* amorphous Ge-Te-As (32 at.% Te and 26 at.% As, balance Ge): ML-r2SCAN with HSE06's shift (remark: a learned potential made the glass; this method failed a lab check) predicted Tauc gap 0.4 eV
* Ba3NF3 (P2_1/m, monoclinic), substitutional Nd on the Ba site: ML-DFT-HSE06 (remark: further charges may be stable; 4f levels left out) transition level above valence band (+1/0) 2.2 eV
* AgHgBeInTe4 (I-4, tetragonal): ML-DFT-HSE06 electronic permittivity 9
* amorphous silicon zirconium oxide (Si0.73Zr0.27O2): ML-r2SCAN+rVV10 (remark: a learned potential made the glass) Young's modulus 69 GPa